Output of a DFT surrogate for possibly hypothetical materials (not first-principles results).

ML-r²SCAN gives the Lu–Zn antisite pair in lutetium zinc sulfide (Lu2ZnS4) (I213) (charge: 0) a formation energy of a pair of neighbouring anti-site defects of 1.92 eV.
ML-r²SCAN gives Sr3In7Ga21SO48 (Pna21) a mean linear CTE at 300 K of 5.9 ppm/°C.
ML-r2SCAN+rVV10 gives a neutral vacant Ga site (Va_Ga) in GaCuZnBiTe4 (I-4) (gallium-rich environment) an energy of formation of 0.30 eV.
ML-r²SCAN predicts that the (112) surface of LaCo2SiP (I4mm) has a work function φ of 3.64 eV.